Surrogate-model predictions

At the ML-estimated r2SCAN+rVV10 level, cubic MgAu(111) grown on ε-Ni3N(0001) shows a work per unit area to separate the interface into two free surfaces of 3 J/m².
At the ML-estimated r2SCAN+rVV10 level, tetragonal NbAs(103) grown on monoclinic Nb2O5(001) (remark: this method failed a lab check: work of separation) shows a work per unit area to separate the interface into two free surfaces of 0.6 J/m².